Provenance: each value below was estimated by a machine-learned model emulating the named method, and none was calculated or measured. Some random noise has been added.

Result for the first-neighbour pair formed by an interstitial W atom and the Hf_i defect in SiGe, ordered as zinc blende (the real alloy is random), estimated HSE06 level, pair binding strength (energy by which the neutral pair lies below its separate neutral constituents): about 1.2 eV.
The predicted interstitial trapping energy (energy before capture minus energy after, neutral charge states throughout) for an interstitial Cu atom attached to the NV cluster in silicon, using estimated HSE06, is about 3.8 eV.
The estimated HSE06 functional places the interstitial binding energy (relative to the existing neutral cluster and a distant neutral interstitial, positive if bound) for the complex formed when the N interstitial joins the vacancy-centred SeV cluster in Si at 4.1 eV.
In this work, the stepwise interstitial binding energy for the Fe interstitial added to a complex of one vacancy and one As on adjoining lattice sites in germanium (remark: all defects neutral) at the estimated HSE06 level is about 3.5 eV.
Property: defect binding energy (pair and separate parts all uncharged, positive means bound); system: Ba substituting for Si adjacent to one Ba atom in place of a host Si atom in SiGe; estimated HSE06 value: 1.7 eV.
Method: estimated HSE06; property: defect binding energy (pair and separate parts all uncharged, positive means bound); structure: the nearest-neighbour configuration of a single Y atom replacing Ge and W substituting for Si in SiGe (F-43m); value: 3.3 eV.
The short answer is that the estimated HSE06 binding energy (separated minus paired, all defects neutral) for Si containing one Cu atom in an interstitial position and the Cl interstitial as nearest neighbours is -0.2 eV.
For a complex of Sr on the Ge sublattice and O at a site normally held by Ge at nearest-neighbour separation in SiGe, ordered as zinc blende (the real alloy is random), the pairing energy (isolated neutral defects minus neutral pair, positive if bound) expected from estimated HSE06 is 3.7 eV.
